Estimated by a model fitted to DFT

According to ML-DFT-HSE06, Hf on Si's site next to a vacancy of Zr in ZrSiO4 (space group I41/amd) (remark: shallow levels aren't counted) has a (0/-2) thermodynamic transition level above the valence band edge of 1.69 eV.
At the ML-predicted DFT-HSE06 level, W_Ga–Cl_i in beta-Ga2O3 (space group C2/m, #12) (remark: shallow levels aren't counted) shows a (+2/+1) thermodynamic transition level above the valence band edge of 2.38 eV.
At the ML-DFT-HSE06 level, Ag_Si–Sc_Si in 4H-SiC shows an Eb for Ag_Si^{-3} + Sc_Si^{-1} → (Ag_Si–Sc_Si)^{-4} (energy released on pairing) of -1.18 eV.
At the surrogate DFT-HSE06 level, Ag on Ga's site next to Cu on Ga's site in CuAu-I ordered InGaAs2 (space group P-4m2) (an ordered alloy) shows an Eb for Ag_Ga^{0} + Cu_Ga^{-1} → (Ag_Ga–Cu_Ga)^{-1} (energy released on pairing) of 0.23 eV.
At the ML-estimated DFT-HSE06 level, Nb_Hf–Cr_i in monoclinic HfO2 (space group P21/c, #14) shows an Eb for Nb_Hf^{-1} + Cr_i^{-2} → (Nb_Hf–Cr_i)^{-3} (energy released on pairing) of 0.14 eV.
At the surrogate DFT-HSE06 level, Na_Hf–Zr_Hf in zircon-type HfSiO4 shows an Eb for Na_Hf^{-1} + Zr_Hf^{0} → (Na_Hf–Zr_Hf)^{-1} (energy released on pairing) of 0.06 eV.
According to surrogate DFT-HSE06, Ta on W's site next to Ti on W's site in 2H-WSe2 (space group P63/mmc) (remark: shallow levels aren't counted) has a (-1/-2) thermodynamic transition level above the valence band edge of 0.65 eV.
At the ML-predicted DFT-HSE06 level, H_i–Mn_i in diamond cubic Si shows an Eb for H_i^{0} + Mn_i^{+1} → (H_i–Mn_i)^{+1} (energy released on pairing) of 1.93 eV.
At the ML-DFT-HSE06 level, Bi_C–Te_C in cubic diamond (C) (remark: shallow levels aren't counted) shows a (0/-1) thermodynamic transition level above the valence band edge of 4.36 eV.
At the ML-DFT-HSE06 level, As_N–Ni_i in wurtzite AlN (space group P63mc, #186) shows an Eb for As_N^{0} + Ni_i^{+1} → (As_N–Ni_i)^{+1} (energy released on pairing) of 0.49 eV.
At the ML-predicted DFT-HSE06 level, Br on O's site next to a vacancy of Al in α-Al2O3 (space group R-3c) shows an Eb for Br_O^{+1} + V_Al^{-2} → (Br_O–V_Al)^{-1} (energy released on pairing) of 3.3 eV.
According to ML-DFT-HSE06, Mg on Ga's site next to Te on N's site in wurtzite GaN (space group P63mc) has an Eb for Mg_Ga^{-1} + Te_N^{+1} → (Mg_Ga–Te_N)^{0} (energy released on pairing) of 0.76 eV.
According to ML-DFT-HSE06, Ta_La–H_i in A-La2O3 (remark: shallow levels aren't counted) has a (+3/+1) thermodynamic transition level above the valence band edge of 3.11 eV.
According to surrogate DFT-HSE06, W_Zr–K_i in monoclinic ZrO2 (space group P21/c, #14) has an Eb for W_Zr^{+2} + K_i^{+1} → (W_Zr–K_i)^{+3} (energy released on pairing) of -0.11 eV.
According to ML-predicted DFT-r2SCAN, diffusion of the Sr_Au-V_Au complex in fcc Au has a migration barrier of 1.63 eV.
At the ML-DFT-HSE06 level, Li_In–Mg_In in ZB InP shows an Eb for Li_In^{-2} + Mg_In^{-1} → (Li_In–Mg_In)^{-3} (energy released on pairing) of -0.6 eV.
At the estimated DFT-HSE06 level, Ta on Si's site next to Te on N's site in β-Si3N4 (space group P63/m) (remark: shallow levels aren't counted) shows a (0/-1) thermodynamic transition level above the valence band edge of 4.69 eV.
According to ML-predicted DFT-r2SCAN, Hf migration by the interstitial mechanism in ZnSe (space group F-43m) (zinc-blende, charge +1) has a migration barrier of 1.45 eV.
At the ML-estimated DFT-HSE06 level, Mg_Zn–Co_i in InGaZnO4 (space group P2/m, #10) (compositionally ordered alloy) (remark: shallow levels aren't counted) shows a (+3/+2) thermodynamic transition level above the valence band edge of 0.29 eV.
According to estimated DFT-r2SCAN, N migration by the interstitial mechanism in HfZrO4 (space group Pc) (ordered ferroelectric, charge +1) has a migration barrier of 1.31 eV.
At the surrogate DFT-HSE06 level, Sn_Sc–Co_i in cubic Sc2O3 (remark: shallow levels aren't counted) shows a (0/-1) thermodynamic transition level above the valence band edge of 4.99 eV.
At the ML-predicted DFT-r2SCAN level, diffusion of the Ru_Si-V_Si complex in C54 TiSi2 shows a migration barrier of 1.46 eV.
At the ML-estimated DFT-HSE06 level, Ag on Ge's site next to a vacancy of Ge in zinc-blende SiGe (space group F-43m) (an ordered alloy) (remark: shallow levels aren't counted) shows a (0/-1) thermodynamic transition level above the valence band edge of 0.39 eV.
At the ML-predicted DFT-r2SCAN level, diffusion of the Te_S-V_S complex in zinc-blende ZnS (+2 charge state) shows a migration barrier of 2.06 eV.